Properties predicted by machine learning for real and hypothetical materials (not first-principles results):

At the ML-DFT (r2SCAN) level, Mg4Pd5Bi [P4/mmm] shows a plasma frequency of 5.57 eV.